Approximate values from a learned model for possibly hypothetical materials (not calculations).

ML-r²SCAN gives Rh₃PdAu₄ (P4/mmm, #123) an incompressibility of 188 GPa. ML-r2SCAN+rVV10 on a learned potential's paths gives Te migration by the vacancy mechanism in LaYBiSbTe3O3 (C2) (charge: -2, path: the easiest) an E_mig of 0.78 eV.